Learned estimates of DFT results for known or invented materials (not calculations)

ML-HSE06 + SOC predicts that the interface of MgTe with Hg0.5Zn0.25Mg0.25Te on InSb(110) (remark: this method failed a lab check) has a CBM of the second layer relative to the first layer of -1.30 eV.